Rough figures, taken from calculations and perturbed at random

ferroelectric orthorhombic HfO₂, Sr-Ti pair (Sr(Hf)–Ti(Hf)) by approximate DFT-HSE06 → E_b ((Sr(Hf)–Ti(Hf))′′′ from Sr(Hf)′′ + Ti(Hf)′, positive if bound) -0.01 eV